These calculated values have been blurred a little, so none is exact

monoclinic HfO2 [P21/c], N on O's site next to Si on Hf's site
functional: approximate HSE06
remark: some electrons of N_O–Si_Hf(-3) may be the host's own; some electrons of Si_Hf(-2) may be the host's own
energy released by the reaction N_O(-1) + Si_Hf(-2) → N_O–Si_Hf(-3): -0.7 eV